Approximate values from a learned model for known or invented materials (not simulated directly):

1. amorphous N73Zn21B6 oxide: ML-r²SCAN (remark: a learned potential made the glass) static dielectric constant 7.5